Estimated by a model fitted to DFT

ML-estimated HSE06 run on zinc-blende CdTe, Ti on Cd's site next to Ti on Cd's site finished: charge-conserving binding energy for Ti_Cd(0) + Ti_Cd(+1) → Ti_Cd–Ti_Cd(+1) = 0.21 eV
ML-HSE06 run on monoclinic Ga2O3, complex of P in place of one O atom and substitutional S on the O sublattice (remark: shallow levels aren't counted) finished: (+1/-1) level measured from the valence band maximum = 2.97 eV
ML-HSE06 run on β-Si3N4, complex of the V_N defect and an empty N lattice site at nearest-neighbour separation (remark: shallow levels aren't counted) finished: energy of the -1/-2 transition below the conduction band bottom = 2.3 eV
estimated HSE06 run on polar orthorhombic HfO2, lithium in place of one hafnium atom next to tantalum in place of one hafnium atom finished: binding energy, neutral complex from neutral partners = 4 eV